These calculated values have been blurred a little, so none is exact.

The approximate r²SCAN data give the migration barrier (within the (0 0 1) plane) for B interstitial migration in bulk 2H-moly disulfide (q = -1) as about 1.59 eV.
Q: What is the approximate r²SCAN (VASP, relaxed, k points: 4, spin orbit: False) segregation energy from the bulk for Sb_Ge at the a-Ti0.50(Si,Ge)0.50/Si0.5Ge0.5 contact (plane 5, site 3, 2 Ge + 2 Si neighbours, sample 22)? A: -0.48 eV.
In approximate r²SCAN, the solute-vacancy binding energy (positive if they attract) associated with migration of the Ge_Ir–V_Ir pair in fcc iridium is 0.32 eV.
Turning to scandium in hexagonal close-packed cobalt at 850 K, the approximate r²SCAN segregation energy at the deepest site amounts to -1.05 eV.
Our approximate r²SCAN estimate of the metastable transition level above valence band (+1/0) for the vacancy–W complex (V_Hf–W_Hf) in hafnium zirconate (Pc, #7, long-range-ordered alloy) (remark: the host may rearrange around W_Hf–v_Hf(+1); W_Hf–v_Hf can rearrange into a lower defect; a level of W_Hf–v_Hf may be missing) is 0.50 eV.
The value we adopt for the approximate r²SCAN upper bound on the migration barrier (in all three dimensions) of C interstitial migration in hexagonal boron nitride (q = -2) is 1.95 eV.
For the migration barrier (in all three dimensions) for In migration by the interstitial mechanism in BeO (P63mc, wurtzite, charge +1), the approximate r²SCAN value is about 2.34 eV.
Here the binding energy (positive if they attract) (Cl_O(-1) + F_O(0) + e⁻ → Cl_O–F_O(-2)) for Cl on O's site next to F on O's site in monoclinic ZrO2 (P21/c) is given by approximate HSE06 as 0.66 eV.
The approximate r²SCAN value of the segregation energy at the deepest site for O in Ni at 700 K is -1.53 eV.
Q: What is the approximate HSE06 top of the highest hop in which the guest moves for migration of the Ga_Al–V_Al pair in zincblende aluminium arsenide (q = -3)? A: about 2.30 eV.
When the Zr–Sn complex (Zr_Hf–Sn_Hf) in m-hafnium(IV) oxide is treated with approximate r²SCAN, the lowest energy found relative to the nearest pair (charge 0, 4.54 Å apart) is about -0.2 eV.
For the shift of the electron barrier of substitutional Sb at Ge site 20, coordinated by 7 Ti, 1 Ge and 1 Si, on the film side of the a-Ti0.50(Si,Ge)0.50/Si0.5Ge0.5 interface (wide sample 6), approximate r²SCAN (VASP, relaxed, spin orbit: False) yields about 0.2 eV.
Approximate r²SCAN predicts the shift of the band offsets (Al0.25Ga0.75As less GaAs) for Bi in place of As at the interface of Al0.25Ga0.75As on GaAs(001) (0.78×10¹⁴ per cm²) to be about 0.00 eV.
The binding energy (positive if they attract) (Al_Y(-1) + Si_Y(-1) → Al_Y–Si_Y(-2)) obtained with approximate HSE06 for the Si–Al complex (Si_Y–Al_Y) in C-type yttrium sesquioxide (remark: some electrons of Al_Y–Si_Y(-2) may be the host's own) is about -0.06 eV.
